Surrogate-model predictions for materials that may not exist (not calculations).

La4AgPTe2 [P2/m]
functional: ML-r2SCAN+rVV10
interband ε2 (0.5 eV): 42.7

cubic N1 Nb4 Zn2 [Fd-3m, #227]
functional: ML-r2SCAN
interband ε2 (0.5 eV): 65

tetragonal Ge1 Si1 Ti4 [P4/mcc, #124]
functional: ML-r2SCAN
interband ε2 (0.5 eV): 47

YNbGa [P4/nmm]
functional: ML-r2SCAN
interband ε2 (0.5 eV): 28.5